Formula & Space group & System & Method & Remark & Result \\
\hline
CrMnO6V & P1, triclinic & - & ML-r2SCAN+U & - & ω_LO,max at Γ 842 cm-1 \\
TiV5Sn2Se4S6 & I4/m & - & ML-r2SCAN & - & magnetization M 0.00 μ_B/atom \\
BaSc2Te4 & Pnma, orthorhombic & - & ML-r2SCAN+rVV10 & - & formation energy with SOC -1.7 eV atom⁻¹ \\
PtAg2Sb4 & P-3 & - & ML-r2SCAN & - & spectral extent of optical hyperbolicity 0.00 eV \\
BaTaVO6 & P3 & - & ML-r2SCAN shifted to the HSE06 gap & - & ordinary index n_o at 589 nm (E ⊥ c) 2.2 \\
Sc9AlIn2Si6 & P4/mmm & - & ML-r2SCAN & - & absorption cross section per particle volume (C_abs/V) for a small sphere immersed in water, 700 to 1350 nm 5.5 μm²/μm³ \\
Se8Sr6Zr & Fm-3m, cubic & for T = 300 K & ML-r2SCAN+rVV10 & - & median speed of heat-carrying phonons 2.0 km s⁻¹ \\
BiCuSe2 & P3m1, trigonal & - & ML-r2SCAN + SOC & - & r2SCAN band gap with spin-orbit coupling 0.0 eV \\
Ga6Sc5 & Cmmm, orthorhombic & - & ML-r2SCAN+rVV10 & - & ρ 5.0 g cm⁻³ \\
InLa2MnO6 & P21/c, monoclinic & - & ML-r2SCAN+U & - & specific isochoric heat capacity c_v at T = 298 K 0.38 kJ/(kg K) \\
H2KO6Se2V & P63mc, hexagonal & - & ML-r2SCAN+U & - & electron effective mass in the ab plane 2.8 mₑ \\
K2H24C11N8 & P-1, triclinic & - & ML-r2SCAN+rVV10 & - & energy distance from the lowest conduction band to the next 0.1 eV \\
AsCuLaN & P4/nmm, tetragonal & - & ML-r2SCAN & - & elastic stiffness C12 72 GPa \\
Ge9Mo6O24Zr2 & I4/mmm, tetragonal & - & ML-r2SCAN & - & min(E_non-FM) − E_FM -100 meV per magnetic atom \\
ISmTe & R-3m, rhombohedral & - & ML-r2SCAN+rVV10 & - & vibrational contribution to the free energy at 298 K -71 meV per atom \\
ScAuZnAl2 & I-4m2 & - & ML-r2SCAN & - & real relative permittivity (n² − k²) at 633 nm 0 \\
N3NiZr4 & P63/mmc, hexagonal & - & ML-r2SCAN & - & abs((N_↑ − N_↓)/(N_↑ + N_↓)) at E_F 5 % \\
As3GeP2Sc6 & C2/m, monoclinic & - & ML-r2SCAN & - & widest phononic band gap 6 cm-1 \\
Ba2MgSiH2 & P63/mmc & - & ML-r2SCAN+rVV10 & - & E 58 GPa \\
Ba3Ge2Sn4 & C2/m, monoclinic & - & ML-r2SCAN & - & v_F,rms 3.9 ×10⁵ m/s \\
Ca3S4Sr & P4/mmm, tetragonal & - & ML-r2SCAN+rVV10 & - & m*_h,∥c 1.2 mₑ \\
chalcopyrite MgSb2Sn & - & aluminum replacing magnesium (Al_Mg), under the most favorable growth conditions for the defect & ML-r2SCAN+rVV10 with HSE06 band edges & further charges may be stable & ΔE_f(q = -1) with the Fermi energy at the VBM 2.3 eV \\
AlFe8 & I4/mmm, tetragonal & - & ML-r2SCAN & - & estimated E_gap with SO coupling 0.0 eV \\
Ga4La2Ni5 & Fmmm, orthorhombic & - & ML-r2SCAN & - & ω_p,max 3.9 eV \\